# Approximate values from a learned model for known or invented materials

[ML-HSE06 hybrid DFT] Ba2Sr2Mg6SnO12 in I-42m: electronic permittivity = 3.29
[ML-r2SCAN meta-GGA] NdMgCr6Mo4O27 in R3: bulk modulus = 58 GPa
[ML-r²SCAN+rVV10] Si11H10BF2IN2 in P-1: hole mass = 2.44 m_e
[ML-r2SCAN meta-GGA] K2Rb3Sn2Au3I4Br2 in R-3m: static dielectric constant = 11.0
[ML-r²SCAN+U and HSE06] V4(BO4)(PO4) in F-43m: electronic permittivity = 4.59
[ML-HSE06 hybrid DFT] NdNbO4 in Aea2: electronic permittivity = 4.34
[ML-HSE06 hybrid DFT] BaMoO4 in I41/a, barium-on-molybdenum antisite (remark: further charges may be stable): transition level above valence band (+1/0) = 2.36 eV
[ML-r2SCAN meta-GGA] RuCoPdIn5 in Imm2: shear modulus = 41.5 GPa
[ML-r²SCAN+rVV10] amorphous Te0.57Sb0.3Sn0.13 (remark: a learned potential made the glass): formation energy = -0.03 eV/atom
[ML-r²SCAN+U, with PBEsol+U's ε∞] Mg9Be2CoO13 in I-4c2: static dielectric constant = 10.4
[ML-r2SCAN meta-GGA] CuAg8Zn2 in C2/m: bulk modulus = 107 GPa
[ML-r²SCAN+rVV10] amorphous Se0.32Ge0.25Sb0.24Si0.19 (remark: a learned potential made the glass): density = 4.63 g/cm³